ML-r2SCAN+U gives a neutral O vacancy in brownmillerite Ca2Fe2O5 (oxygen chemical potential at its upper limit) an energy of formation of 4.1 eV.
ML-DFT (r2SCAN) gives a neutral La vacancy in La2Zn3Si [Fmmm] (La-rich) an energy of formation of 3.7 eV.
ML-DFT (r2SCAN) predicts that a neutral Ag vacancy in AgRhZn2 [P4/mmm, no. 123] (silver chemical potential at its upper limit) has an energy of formation of 0.7 eV.
ML-DFT (r2SCAN) predicts that a neutral Ge vacancy in GeTi6 [P-6m2, no. 187] (germanium chemical potential at its upper limit) has an energy of formation of 3.5 eV.
ML-DFT (r2SCAN) predicts that a neutral N vacancy in Al2N3Y [P-3m1, no. 164] (nitrogen chemical potential at its upper limit) has an energy of formation of 3.3 eV.
ML-DFT (r2SCAN) gives a neutral O vacancy in CdGa2O2 [C2/m] (O-rich) an energy of formation of 4.0 eV.
ML-DFT (r2SCAN) gives a neutral Mg vacancy in Ga3Ge2Mg3Mn [P-62m, no. 189] (magnesium chemical potential at its upper limit) an energy of formation of 0.8 eV.
ML-r2SCAN+rVV10 predicts that a neutral Se vacancy in CuGaSe4Sn [I-4, no. 82] (selenium chemical potential at its upper limit) has an energy of formation of 1.9 eV.